Calculated results with some random noise added

approximate HSE06 run on cuprite (Cu₂O), complex of Mg replacing Cu and Na replacing Cu (Mg_Cu–Na_Cu) finished: binding energy (positive if they attract) (Mg_Cu(+1) + Na_Cu(0) → Mg_Cu–Na_Cu(+1)) = 0.89 eV
approximate HSE06 run on α-quartz SiO₂, complex of Al replacing Si and As replacing Si (Al_Si–As_Si) finished: binding energy (positive if they attract) (Al_Si(-1) + As_Si(+1) → Al_Si–As_Si(0)) = 1.53 eV
approximate HSE06 run on corundum (Al₂O₃), aluminum–oxygen divacancy (V_Al–V_O) (remark: the host may rearrange around v_Al–v_O(-3); v_Al can rearrange into a lower defect) finished: binding energy (positive if they attract) (Fermi level at the conduction band's bottom) = -0.36 eV
approximate HSE06 run on 4H-SiC, complex of As replacing Si and vanadium replacing Si finished: binding energy (positive if they attract) (As_Si(+1) + vanadium_Si(-1) → As_Si–vanadium_Si(0)) = 0.68 eV
approximate HSE06 run on zinc-blende SiGe (F-43m), B on Si's site next to interstitial F, an ordered alloy (remark: B_Si–F_i can rearrange into a lower defect; B_Si(-1) can rearrange into a lower defect; F_i can rearrange into a lower defect) finished: binding energy (positive if they attract) (B_Si(-1) + F_i(-1) → B_Si–F_i(-2)) = -0.43 eV
approximate HSE06 run on C (Fd3̄m), complex of the vacancy and the H interstitial (V_C–Hᵢ) finished: binding energy (positive if they attract) (v_C(0) + H_i(+1) → v_C–H_i(+1)) = 5.2 eV
approximate HSE06 run on beta-Ga2O3 (C2/m), Ge on Ga's site next to Mg on Ga's site finished: binding energy (positive if they attract) (Ge_Ga(+1) + Mg_Ga(-1) → Ge_Ga–Mg_Ga(0)) = 0.48 eV
approximate HSE06 run on HfO2 (Pca21), Al on Hf's site next to Sc on Hf's site finished: binding energy (positive if they attract) (Fermi level at the conduction band's bottom) = 0.04 eV
approximate HSE06 run on alpha-quartz GeO2 (P3121), F on O's site next to interstitial H finished: binding energy (positive if they attract) (F_O(+1) + H_i(+1) → F_O–H_i(+2)) = -0.54 eV
approximate HSE06 run on hexagonal La2O3 (P-3m1), Zr on La's site next to a vacancy of O (remark: a level of Zr_La(0) may be missing) finished: binding energy (positive if they attract) (between neutral defects) = -0.07 eV
approximate HSE06 run on wurtzite AlN (P6₃mc), complex of Hf replacing Al and Hf replacing Al (Hf_Al–Hf_Al) finished: binding energy (positive if they attract) (Hf_Al(0) + Hf_Al(0) → Hf_Al–Hf_Al(0)) = 1.69 eV
approximate HSE06 run on wurtzite ZnO (P6₃mc), complex of S replacing O and Si replacing Zn (S_O–Si_Zn) finished: binding energy (positive if they attract) (Fermi level at mid-gap) = -1.14 eV
approximate HSE06 run on h-BN, complex of Be replacing B and the B vacancy (Be_B–V_B) (remark: Be_B–v_B(0) can rearrange into a lower defect; Be_B–v_B(0) has rearranged away from the named sites; Be_B–v_B can rearrange into a lower defect; v_B can rearrange into a lower defect) finished: binding energy (positive if they attract) (Be_B(0) + v_B(0) → Be_B–v_B(0)) = 2.39 eV
approximate HSE06 run on c-In₂O₃, complex of Ga replacing In and the F interstitial (Ga_In–Fᵢ) (remark: Ga_In–F_i can rearrange into a lower defect; F_i can rearrange into a lower defect) finished: binding energy (positive if they attract) (Ga_In(0) + F_i(-1) → Ga_In–F_i(-1)) = 0.1 eV
approximate HSE06 run on diamond cubic Si (Fd-3m), Ge on Si's site next to interstitial Si finished: binding energy (positive if they attract) (Ge_Si(0) + Si_i(0) → Ge_Si–Si_i(0)) = -0.36 eV
approximate HSE06 run on monoclinic ZrO₂, complex of C replacing O and F replacing O (C_O–F_O) (remark: C_O–F_O(+7) may not be converged; C_O(+6) may not be converged) finished: binding energy (positive if they attract) (Fermi level at the host's own trapped hole's level) = -0.91 eV
approximate HSE06 run on cubic Sc2O3 (Ia-3), Si on Sc's site next to Zr on Sc's site finished: binding energy (positive if they attract) (Si_Sc(-1) + Zr_Sc(+1) → Si_Sc–Zr_Sc(0)) = 0.99 eV
approximate HSE06 run on 2H-WSe₂, complex of Ta replacing W and the W vacancy (Ta_W–V_W) finished: binding energy (positive if they attract) (Fermi level at the valence band's top) = 0.66 eV
approximate HSE06 run on wurtzite GaN (P6₃mc), complex of Ca replacing Ga and Si replacing Ga (Ca_Ga–Si_Ga) finished: binding energy (positive if they attract) (Fermi level at the valence band's top) = 0.19 eV
approximate HSE06 run on 2H-MoS₂ (P6₃/mmc), complex of N replacing S and Ta replacing Mo (N_S–Ta_Mo) finished: binding energy (positive if they attract) (between neutral defects) = 0.3 eV
approximate HSE06 run on InGaZnO₄ (P2/m), complex of Li replacing Zn and Sn replacing Ga (Li_Zn–Sn_Ga), ordered alloy finished: binding energy (positive if they attract) (Fermi level at mid-gap) = 0.19 eV
approximate HSE06 run on zinc-blende GaP (F-43m), N on P's site next to a vacancy of P (remark: N_P–v_P can rearrange into a lower defect; v_P can rearrange into a lower defect) finished: binding energy (positive if they attract) (N_P(0) + v_P(+3) → N_P–v_P(+3)) = 0.29 eV
approximate HSE06 run on diamond-cubic Ge (Fd-3m), Si on Ge's site next to interstitial Li finished: binding energy (positive if they attract) (between neutral defects) = -0.03 eV
approximate HSE06 run on wurtzite BeO (P6₃mc), complex of B replacing Be and B replacing Be (B_Be–B_Be) finished: binding energy (positive if they attract) (Fermi level at mid-gap) = -0.56 eV